Surrogate-model predictions

Compound  Method  Remark  W_sep [J/m²]
MoO₂(100) (P4₂/mnm)/Ta₃N₅(110) (Cmcm)  ML-r2SCAN+rVV10  this method failed a lab check: work of separation  1.26
CuPd(110) on an YB₂(101̄1) (aluminium diboride type) substrate  ML-r2SCAN+rVV10  this method has passed no lab check, and failed one on pairs that react  3.29
P6/mmm FeSn(0001) on P63/mmc Ti3AlC2(0001)  ML-r2SCAN+rVV10  -  4.08
P63/mmc Nd(0001) on Pm-3m MgPd(111)  ML-r2SCAN+rVV10  -  2.66
ScTe(101̄0) (P6₃/mmc)/FePt(101) (P4/mmm)  ML-r2SCAN+rVV10  -  1.47
HgI₂(001) (P4₂/nmc)/TmNiSb(100) (F4̄3m)  ML-r2SCAN+rVV10  -  1.24
La(001) on an Al₂SiO₅(001) (andalusite type) substrate  ML-r2SCAN+rVV10  this method failed a lab check: a work of adhesion's change between two substrates  1.84
NaN₃(011̄2) (R3̄m)/BaO₂(001) (I4/mmm)  ML-r2SCAN+rVV10  -  0.38
Pm-3m ErMg(100) on P63/mcm Ta5N6(10-10)  ML-r2SCAN+rVV10  -  4.69
Al(100) (Fm3̄m)/Na₂O(110) (Fm3̄m)  ML-r2SCAN+rVV10  this method failed a lab check: work of separation  1.49
P63/mmc Ti2GaC(0001) on R-3 MgPdF6(01-12)  ML-r2SCAN+rVV10  this method failed a lab check: work of separation  8.04
HfB₂(101̄1) (P6/mmm)/Ti₆O(0001) (P3̄1c)  ML-r2SCAN+rVV10  -  4.66
Pt(111) on a Hf-terminated SrHfO₃(010) (orthorhombic perovskite type) substrate  ML-r2SCAN+rVV10  this method failed a lab check: a work of adhesion's change between two substrates  1.53
VN(100) (Fm3̄m)/AgCl(100) (Fm3̄m)  ML-r2SCAN+rVV10  this method failed a lab check: work of separation  0.75
LiCl(100) (Fm3̄m)/ZrCoBi(100) (F4̄3m)  ML-r2SCAN+rVV10  -  0.64
NdCd(100) (Pm3̄m)/K(111) (Im3̄m)  ML-r2SCAN+rVV10  -  0.77
LaCu₂(101̄1) (P6/mmm)/Mg(101̄0) (P6₃/mmc)  ML-r2SCAN+rVV10  -  1.8
Mg(101̄0) (P6₃/mmc)/LiBr(100) (Fm3̄m)  ML-r2SCAN+rVV10  this method failed a lab check: work of separation  0.23
W₂B(001) (I4/mcm)/AuSn(101̄0) (P6₃/mmc)  ML-r2SCAN+rVV10  -  3.14
Pm-3m Ni3Ge(111) on P-3m1 BaMg2Bi2(0001)  ML-r2SCAN+rVV10  this method failed a lab check: work of separation  1.93
Nb(110) (Im3̄m)/Si₃Ge(112) (P4̄m2) [diamond structure (110)]  ML-r2SCAN+rVV10  this method failed a lab check: work of separation  3.63
Pnma ZrGe(001) on I4/mmm Ba4Sb2O(001)  ML-r2SCAN+rVV10  this method failed a lab check: work of separation  0.9
TiAl(101) on Sc2O3(110) (bixbyite structure)  ML-r2SCAN+rVV10  this method failed a lab check: a work of adhesion's change between two substrates  1.58
Pm-3n V3Ge(100) on P63/mmc Re(10-10)  ML-r2SCAN+rVV10  -  4.82
Re(0001) (P6₃/mmc)/TlCl(100) (Pm3̄m)  ML-r2SCAN+rVV10  this method failed a lab check: work of separation  0.54
Pt₃Sn(111) on a Ga₂O₃(112̄0) (corundum structure) substrate  ML-r2SCAN+rVV10  this method failed a lab check: a work of adhesion's change between two substrates  1.32
P21/m TaSe3(001) on Fd-3m Bi2Ir2O7(110)  ML-r2SCAN+rVV10  -  1.52
P63/mmc V2AlC(0001) on Fm-3m Ca(110)  ML-r2SCAN+rVV10  -  2.04
Ta(110) on a V₂C(110) (ζ-Fe2N type) substrate  ML-r2SCAN+rVV10  this method has passed no lab check, and failed one on pairs that react  4.71
TaP(101) (I4₁md)/CaS(100) (Fm3̄m)  ML-r2SCAN+rVV10  this method failed a lab check: work of separation  0.61
AuI(001) (P4₂/ncm)/Sr₄As₂O(001) (I4/mmm)  ML-r2SCAN+rVV10  -  0.36
LaBO₃(011) (Pnma)/Ba₃As₂O₈(0001) (R3̄m)  ML-r2SCAN+rVV10  -  1.16